Neural-network predictions (not calculations).

Task: estimate the ML-HSE06 on a learned potential's paths result for La migration by the interstitial mechanism in LaMgP2 (P21/c) (charge: 1, path: the easiest).
Answer: migration energy barrier 0.97 eV